Formula  Space group  System  Theory  Formation enthalpy [eV]
FrGaTe<sub>2</sub>  R-3m  neutral Va<sub>Te</sub> defect, Te-rich conditions  ML-r²SCAN+rVV10  1.56
Y<sub>5</sub>Mn<sub>2</sub>Bi<sub>2</sub>P<sub>5</sub>  Pmm2  neutral Va<sub>Y</sub> defect, Y-rich conditions  ML-DFT (r2SCAN)  4.47
Rb<sub>2</sub>AmO<sub>3</sub>  C2/m  neutral Va<sub>O</sub> defect, O-rich conditions  ML-DFT (r2SCAN)  4.22
Zr<sub>15</sub>Ta<sub>2</sub>W<sub>3</sub>C<sub>20</sub>  R-3m  neutral Va<sub>C</sub> defect, C-rich conditions  ML-DFT (r2SCAN)  0.07
Ta<sub>3</sub>VMo<sub>2</sub>  P4/mmm  neutral Va<sub>Ta</sub> defect, Ta-rich conditions  ML-DFT (r2SCAN)  3.56
HfTa<sub>2</sub>C<sub>3</sub>  Immm  neutral Va<sub>C</sub> defect, C-rich conditions  ML-DFT (r2SCAN)  0.71
Th3PuO8  R-3m  neutral Pu vacancy, Pu-rich  ML-DFT (r2SCAN)  12.57
Ho2S3  R-3c  neutral S vacancy, S-rich  ML-r²SCAN+rVV10  5.13